Compound  Space group  System  Theory  Remark  Result
Ga2SiO5  Cmc21  (100) surface  ML-RPBE  -  O adsorption energy (RPBE) 3.1 eV
bismuth uranium oxide (Bi2UO6)  #160  -  ML-r2SCANh  without LO-TO splitting  highest-frequency Γ mode without LO–TO splitting 747 cm-1
CuGa2RhS5  Cmc21  (010) surface  ML-r2SCAN+rVV10  -  VBM depth below vacuum 5.4 eV
zirconium lead nitride (Zr3Pb2N2)  #194  -  ML-GGA-PBEsol  -  estimated band-gap energy 0.0 eV